cubic ZnTe(110) with a monoclinic ZrSe3(001) overlayer
functional: ML-r²SCAN+rVV10
remark: this method failed a lab check
work of separation: 0.22 J/m^2

trigonal AlB2N3 in P3_121, no. 152
functional: ML-r²SCAN+rVV10
remark: without LO-TO splitting
maximum zone-center phonon frequency (no LO-TO splitting): 1328 cm-1

orthorhombic La2WO6 in P2_12_12_1, no. 19, vanadium dopant on a tungsten site
functional: ML-r²SCAN with HSE06 band edges
remark: further charges may be stable
acceptor ionization energy (0/−): 1.37 eV

BaLaNaTe3 in Cmcm, (011) surface, from the bulk band edges
functional: ML-HSE06 hybrid DFT
ionisation energy: 5.49 eV

amorphous Si0.8P0.2O2.1 on Ge7Sn
functional: ML-r²SCAN with hybrid band edges
remark: a learned potential made the glass; this method failed a lab check
conduction band offset (Si0.8P0.2O2.1 relative to Ge7Sn): 4.53 eV

Ge2W(CN)8 in I4/mcm, neutral Ge vacancy, Ge-rich
functional: ML-r2SCAN meta-GGA
ΔEf: 1.84 eV

rhombohedral ordered NaTa0.75Nb0.25O3 in R3, no. 146, interstitial sodium (Na_i) diffusion, ion charge: 1, path: the easiest
functional: ML-r²SCAN on a learned potential's paths
diffusion barrier: 0.53 eV

a-SiO2/a-HfO2 interface with Eu–Ho oxide interlayer (cation ratio 50:50)
functional: ML-r2SCAN meta-GGA
remark: a learned potential made the glass; this method failed a lab check; the HfO2 is largely crystalline
ΔVT: -0.395 V